| crystal | space group | method | result |
|---|---|---|---|
| H8C12BrN6Cl | No. 166 | ML-r2SCAN+rVV10 shifted to the HSE06 gap | refractive index at a wavelength of 589 nm 1.89 |
| Ca2MgO3 | Cmc21 | ML-r2SCAN meta-GGA | vibrational Helmholtz free energy at 600 K -47 meV per atom |